{"compound": "amorphous Te73Al21Zn6 oxide", "method": "ML-r2SCAN+rVV10", "remark": "a learned potential made the glass", "formation energy relative to the pure elements [eV atom⁻¹]": -1.49}
{"compound": "a-SiO2-B2O3-TiO2-ZnO (molar ratio 74.9:7:10.7:7.5)", "method": "ML-r2SCAN+rVV10", "remark": "a learned potential made the glass", "formation energy relative to the pure elements [eV atom⁻¹]": -2.88}
{"compound": "W68Y32 metallic glass", "method": "ML-r²SCAN", "remark": "a learned potential made the glass", "formation energy relative to the pure elements [eV atom⁻¹]": 0.46}
{"compound": "Ca59La29Ti12 metallic glass", "method": "ML-r²SCAN", "remark": "a learned potential made the glass", "formation energy relative to the pure elements [eV atom⁻¹]": 0.16}
{"compound": "a-Al0.51Si0.26Y0.23O1.21N0.28", "method": "ML-r2SCAN+rVV10", "remark": "a learned potential made the glass", "formation energy relative to the pure elements [eV atom⁻¹]": -2.92}
{"compound": "a-Ta49Hf33Se18", "method": "ML-r2SCAN+rVV10", "remark": "a learned potential made the glass", "formation energy relative to the pure elements [eV atom⁻¹]": -0.27}
{"compound": "a-Si0.74La0.11Ba0.08Al0.07O1.4N0.29", "method": "ML-r2SCAN+rVV10", "remark": "a learned potential made the glass", "formation energy relative to the pure elements [eV atom⁻¹]": -2.76}
{"compound": "a-Ta2O5-HfO2-ZrO2 (molar ratio 69.5:20.3:10.2)", "method": "ML-r2SCAN+rVV10", "remark": "a learned potential made the glass", "formation energy relative to the pure elements [eV atom⁻¹]": -3.13}
{"compound": "Mo77W15Si8 metallic glass", "method": "ML-r²SCAN", "remark": "a learned potential made the glass", "formation energy relative to the pure elements [eV atom⁻¹]": 0.25}
{"compound": "amorphous Ni71Pt17B8Mo4", "method": "ML-r²SCAN", "remark": "a learned potential made the glass", "formation energy relative to the pure elements [eV atom⁻¹]": 0.04}
{"compound": "amorphous La52Ti35Zr9Si4 oxide", "method": "ML-r2SCAN+rVV10", "remark": "a learned potential made the glass", "formation energy relative to the pure elements [eV atom⁻¹]": -3.63}
{"compound": "a-B0.52Bi0.26Si0.11La0.11O0.75N0.54", "method": "ML-r2SCAN+rVV10", "remark": "a learned potential made the glass", "formation energy relative to the pure elements [eV atom⁻¹]": -1.74}
{"compound": "Fe59Y25B16 metallic glass", "method": "ML-r²SCAN", "remark": "a learned potential made the glass", "formation energy relative to the pure elements [eV atom⁻¹]": 0.05}
{"compound": "amorphous Si37Se26Te37", "method": "ML-r2SCAN+rVV10", "remark": "a learned potential made the glass", "formation energy relative to the pure elements [eV atom⁻¹]": -0.13}
{"compound": "a-Ga2O3-ZnO-SiO2-In2O3 (molar ratio 45.7:23.3:21.7:9.3)", "method": "ML-r2SCAN+rVV10", "remark": "a learned potential made the glass", "formation energy relative to the pure elements [eV atom⁻¹]": -2.08}
{"compound": "amorphous Ge40Se51S9", "method": "ML-r2SCAN+rVV10", "remark": "a learned potential made the glass", "formation energy relative to the pure elements [eV atom⁻¹]": -0.19}
{"compound": "amorphous Al42Ba31Hf21Zr6 oxynitride with 22% N", "method": "ML-r2SCAN+rVV10", "remark": "a learned potential made the glass", "formation energy relative to the pure elements [eV atom⁻¹]": -2.89}
{"compound": "a-TiO2-SrO-Y2O3 (molar ratio 72.4:25.5:2)", "method": "ML-r2SCAN+rVV10", "remark": "a learned potential made the glass", "formation energy relative to the pure elements [eV atom⁻¹]": -3.40}
{"compound": "amorphous Hf58Pb42 oxide", "method": "ML-r2SCAN+rVV10", "remark": "a learned potential made the glass", "formation energy relative to the pure elements [eV atom⁻¹]": -2.88}
{"compound": "amorphous Al74Ti12Ta8Zr6 oxide", "method": "ML-r2SCAN+rVV10", "remark": "a learned potential made the glass", "formation energy relative to the pure elements [eV atom⁻¹]": -3.25}
{"compound": "amorphous Ga2O3/In2O3-doped SnO2 (14.6 mol% Ga2O3 and 2.3 mol% In2O3)", "method": "ML-r2SCAN+rVV10", "remark": "a learned potential made the glass", "formation energy relative to the pure elements [eV atom⁻¹]": -1.79}
{"compound": "a-ZnO-Al2O3-SnO2 (molar ratio 81.1:11.1:7.8)", "method": "ML-r2SCAN+rVV10", "remark": "a learned potential made the glass", "formation energy relative to the pure elements [eV atom⁻¹]": -1.95}
{"compound": "Co metallic glass (3.149 g/cm3)", "method": "ML-r2SCAN+rVV10", "remark": "a learned potential made the glass", "formation energy relative to the pure elements [eV atom⁻¹]": 0.33}
{"compound": "amorphous Al79Ta21 oxide", "method": "ML-r2SCAN+rVV10", "remark": "a learned potential made the glass", "formation energy relative to the pure elements [eV atom⁻¹]": -3.17}
{"compound": "a-ZnO-WO3-In2O3 (molar ratio 54.3:39.4:6.4)", "method": "ML-r2SCAN+rVV10", "remark": "a learned potential made the glass", "formation energy relative to the pure elements [eV atom⁻¹]": -1.97}
{"compound": "a-Sb35Si25Ga22As18", "method": "ML-r2SCAN+rVV10", "remark": "a learned potential made the glass", "formation energy relative to the pure elements [eV atom⁻¹]": 0.03}
{"compound": "a-Si53C34Co13 (2.708 g/cm3)", "method": "ML-r2SCAN+rVV10", "remark": "a learned potential made the glass", "formation energy relative to the pure elements [eV atom⁻¹]": 0.17}
{"compound": "a-Si0.23C0.49N0.12H0.16 (2.709 g/cm3)", "method": "ML-r2SCAN+rVV10", "remark": "a learned potential made the glass", "formation energy relative to the pure elements [eV atom⁻¹]": 0.05}
{"compound": "a-Te36Sb25Se21Ge18", "method": "ML-r2SCAN+rVV10", "remark": "a learned potential made the glass", "formation energy relative to the pure elements [eV atom⁻¹]": -0.03}
{"compound": "amorphous Sc31Sb6Se54W9", "method": "ML-r2SCAN+rVV10", "remark": "a learned potential made the glass", "formation energy relative to the pure elements [eV atom⁻¹]": -1.20}
{"compound": "amorphous Si55Ca28Al17 oxynitride with 46% N", "method": "ML-r2SCAN+rVV10", "remark": "a learned potential made the glass", "formation energy relative to the pure elements [eV atom⁻¹]": -2.26}
{"compound": "amorphous S39P33Ti28 oxide", "method": "ML-r2SCAN+rVV10", "remark": "a learned potential made the glass", "formation energy relative to the pure elements [eV atom⁻¹]": -2.34}